Estimated by a model fitted to DFT

[ML-estimated r²SCAN+rVV10] La(111) on CaO(001) (rock salt structure) (remark: this method failed a lab check: a work of adhesion's change between two substrates): ideal work of separation = 0.84 J/m2
[ML-estimated r²SCAN+rVV10] tetragonal TiAlN₂(001) [rock salt (100)] on tetragonal Ti₄O₅(001): ideal work of separation = 1.93 J/m2